Estimates, from a fitted model

For each compound: ML-estimated band-gap energy [eV]; ML-estimated zero-frequency dielectric constant; ML-estimated melting point [K]
Nb₄In₁₂NiS₂₃ is 1.0 20 1219
Ca₃Bi₂TeO₉ is 2.9 24 1603
Sr₂AlGaS₅ is 3.6 11 1407
ZnPS is 1.7 13 1288
As₄Ba₃Gd₂O₁₆ (space group Pbcn, orthorhombic) is 4.9 12 1621
MnSn3Pb4O12 is 2.5 80 1410
CsV₃S₂O₁₂ is 1.9 8 1085
Eu₂NCl is 1.2 16 1606
Li₃Sm₀.₉₈Ce₀.₀₂Sb₂ is 0.51 21 1416
Cs0.75Rb2.25Te4 is 1.0 9 793
Sc₀.₉₇Yb₀.₀₃BO₃ is 5.7 13 1934
AgEuInTe₃ is 1.3 16 1073
Sr₃SnF₈ (space group Fm3̄m, cubic) is 6.1 10 1347
La₃Mo(ClO₂)₃ is 3.4 16 1610
Bi₁.₃₈In₀.₆₂Se₃ is 0.67 73 1005
C₆Se₂Cl₄ is 2.9 4.2 538
CaC₀.₂₅Si₀.₇₅O₃ is 7.1 8 1661
BaNbO₄ is 4.0 22 1664
TbAl₃Fe₂Se₆S₂ is 1.4 12 1399
LuCd₃AgSe₄S is 1.7 13 1377
NaLu₂P₃O₁₁ is 7.2 7.7 1608
NbV₂O₆ is 0.80 44 1954
Eu₃Ru₀.₄Fe₀.₆O₇ is 1.8 21 1835
Ca2MgAs2 is 1.7 14 1597